Surrogate-model predictions

ML-HSE06 gives interstitial C next to interstitial Mn in silicon (remark: shallow levels aren't counted) a +1/0 charge-state transition energy above the VBM of 0.84 eV.

estimated HSE06 gives a complex of As substituting for Mg and Sc substituting for Mg in rock-salt MgO (remark: shallow levels aren't counted) a transition level above valence band (+3/+2) of 2.05 eV.